These calculated values have been blurred a little, so none is exact

formula	symmetry	case	functional	remark	result
m-HfO2	-	O_i–H_i complex	approximate HSE	-	(-/3-) level relative to the valence band maximum 4.69 eV
monoclinic ZrO2	P21/c	Ti on Zr's site next to a vacancy of O	approximate HSE	-	(2+/+) level relative to the valence band maximum 3.33 eV
corundum (Al2O3)	-	O_i–F_O complex	approximate HSE	the host may rearrange around F_O–O_i(+1); F_O–O_i(-1) has rearranged away from the named sites	(+/-) level relative to the valence band maximum 2.84 eV